# A fitted model's guesses

- In₁₁O₁₅N (space group P1), native O interstitial, in the growth that favours it most: ML-r²SCAN with HSE06 band edges (remark: further charges may be stable) formation energy with Fermi level at valence band top (charge +1) 2.2 eV
- U3Cu3Bi4 (space group I-43d): ML-r2SCAN meta-GGA absorption of a small sphere in water (400 to 700 nm) 11 μm²/μm³
- LaSr2Al2 (space group I4/mmm): ML-r2SCAN meta-GGA colour CIELAB (L*) 78
- LaHf₂Ir₃ (space group P4/mmm): ML-r2SCAN meta-GGA elastic constant (C12) 130 GPa
- ZrTi₂Cr₂O₈ (space group Pna2₁): ML-r²SCAN+U Young's modulus 218 GPa
- KTa5O13 (space group Pbcm): ML-r2SCAN meta-GGA elastic constant (C66) 43 GPa
- Gd₂CO (space group Pna2₁): ML-r2SCAN meta-GGA largest longitudinal d 13 pC/N
- Sc4CPCa2 (space group P4/m): ML-r2SCAN meta-GGA width of hyperbolic range 0.00 eV
- Dy₅Cu₄GaAl₁₅ (space group I4mm): ML-r2SCAN meta-GGA sunlight absorbed by an opaque piece 38 %
- Ra2NiRhO6 (space group Fm-3m): ML-r²SCAN+U shifted to the HSE06 gap direct absorption at 589 nm 36 per μm
- Na2CaCl4 (space group Pbam): ML-r2SCAN meta-GGA predicted gap slope with log volume -2.4 eV
- NaLiC₂O₄·8H₂O (space group P1̄): ML-r²SCAN+rVV10 cohesive energy 4.0 eV/atom
- GeS (space group P2₁/m), at 300 K: ML-r²SCAN+rVV10 lattice thermal conductivity in 100 nm grains 3.5 W/(m K)
- TlGa₃(BO₃)₄ (space group P2/c): ML-r²SCAN + SOC conduction spin splitting coefficient α 0.000 eV Å
- Cd(0001)/rhombohedral trifluoride-structured AlF₃(112̄0): ML-r²SCAN+rVV10 spacing 2.9 Å
- LaMg₃(111) (Fm3̄m)/In₄Sn₃O₁₂(001) (P1̄) junction: ML-r²SCAN+rVV10 interface dipole -1.7 eV
- TmNiSb(110) (F4̄3m)/SnO₂(110) (P4₂/mnm): ML-r²SCAN+rVV10 with HSE06 band edges (remark: 4f levels left out) conduction offset (film less substrate) 0.8 eV
- Rh₂TaMn (space group P4/mmm): ML-r2SCAN meta-GGA states at the Fermi level 0.58 per eV per atom
- MgZr₈Sc₂Ta₄AlAg₂ (space group Pm): ML-r2SCAN meta-GGA elastic constant (C13) 76 GPa
- Y₉Au₂S₆ (space group P1): ML-r2SCAN meta-GGA elastic constant (C12) 52 GPa
- CsAgK2OCl2 (space group Cc): ML-r²SCAN+rVV10 shifted to the HSE06 gap refractive index at 589 nm (along c) 1.7
- SrSc₂Cu₈Ni (space group P2/m): ML-r2SCAN meta-GGA absorption of a small sphere in water (700 to 1350 nm) 4.8 μm²/μm³
- Cs2BeSnS4 (space group I-42m): ML-r²SCAN+rVV10 and r²SCAN hole Frohlich coupling 3.1
- NaKSnO4 (space group C2/m): ML-r²SCAN shifted to the HSE06 gap refractive index at long wavelengths 1.7
- RaCaMgP₂ (space group Cmc2₁): ML-r²SCAN+rVV10 predicted least direct gap 1.4 eV
- MgIrCu (space group Pnma): ML-r2SCAN meta-GGA Young's modulus 140 GPa
- C₂H₂ClN₃Zn (space group P2₁/c): ML-r²SCAN+rVV10 shifted to the HSE06 gap onset of direct absorption at 10 per μm 6.7 eV
- BaCu6As2 (space group P4/mmm): ML-r2SCAN meta-GGA interband ε2 (1.25 eV) 17
- U2As2In (space group P-3m1): ML-r2SCAN meta-GGA reflectance (650 nm) 43 %
- P2H10Np2F10N2 (space group C2/c): ML-r²SCAN+rVV10 shifted to the HSE06 gap direct absorption at 589 nm 0 per μm
- Sn₃Nb₂O₈ (space group R3̄m): ML-HSE06 hybrid DFT net moment 0.00 μB/atom
- Sn₃Ge₃MoPt₂ (space group P4₂/mnm): ML-r2SCAN meta-GGA resistivity times mean free path along best axis 21 ×10⁻¹⁶ Ω m²